Approximate values: calculated results with some random noise added.

At the approximate HSE06 level, the highest transition state energy for dopant hopping for the Si–vacancy pair moving on the La sublattice in hexagonal lanthanum oxide (P-3m1, no. 164, q=-2) (remark: The lowest form's or the saddle's largest moves, in the smaller cell and then in HSE06, add up to over 0.8 Å, so HSE06's value is less sure) is about 2.3 eV.
For a system consisting of cubic CaF2(111)/cubic HgF2(111), the approximate r2SCAN+rVV10 with HSE06 band edges conduction band offset of CaF2 with respect to HgF2 is 6.40 eV.
The approximate HSE06 functional places the migration barrier in the (0 0 1) plane for the F–vacancy pair moving on the O sublattice in hexagonal lanthanum oxide (P-3m1, no. 164, q=+1) (remark: At the highest saddle the closed shell isn't the lowest electronic state; In r2SCAN a state with 2 unpaired electrons is lower at the lowest form or the saddle, and no path was calculated in it) at about 2.36 eV.
Within the approximate r²SCAN approximation, the solute-vacancy binding energy (positive = attractive) for the Re–vacancy pair moving on the Ru sublattice in hcp ruthenium (P63/mmc, no. 194) takes the value 0.04 eV.
The approximate r²SCAN data give the 3D migration barrier for diffusion of interstitial Ca in ordered zinc-blende SiGe (F-43m, no. 216, q=+2) as about 1.32 eV.
Question: For the Si0.75Ge0.25/Si(001) heterostructure with an interfacial Ge or Si atom replaced by S (1.69×10¹⁴ cm⁻²) (remark: the alloy is an ordered stand-in), what is the partition energy in Si0.75Ge0.25 relative to Si in approximate r²SCAN? Answer: 0.03 eV.
For Be on B's site next to Be on B's site in h-BN (P63/mmc), the (−/2−) CTL below the CBM at the approximate HSE06 level of theory is 3.3 eV.
Applied to Al at a substitutional site adjacent to Pt at a substitutional site (Al_Si–Pt_Si) in c-silicon, approximate HSE06 gives the binding energy of the complex (> 0 is attractive) for neutral pair from neutral constituents as 1.13 eV.
Entry for Al on Hf's site next to a vacancy of O in HfO2 (Pca21): approximate HSE06 (0/−) CTL below the CBM = 1.85 eV.
